Machine-learning estimates, not calculations

crystal	theory	interfacial work of separation [J m-2]
Pbam Y4C5(010) on Pnma Ni2Si(001)	estimated r2SCAN+rVV10	3.34
Fddd TiSi₂(001)/P6₃/mmc Ho(0001)	estimated r2SCAN+rVV10	3.07
R-3 CaSnO3(10-14) on Fm-3m AgBr(110)	estimated r2SCAN+rVV10	0.97
C2/m TiO(20-1) on C2/m CuAl(001)	estimated r2SCAN+rVV10	2.89
Pm-3m RuAl(100)/P6₃/mmc PtSn(10-11)	estimated r2SCAN+rVV10	4.49
Fm-3m VN(100)/I4/mcm Ta₂Ni(101)	estimated r2SCAN+rVV10	3.19
R-3m Bi₃Se₄(0001)/C2/m TaSb₂(20-1)	estimated r2SCAN+rVV10	0.31
Fm-3m Ag(110) on Pm-3m Pd3Sn(111)	estimated r2SCAN+rVV10	2.18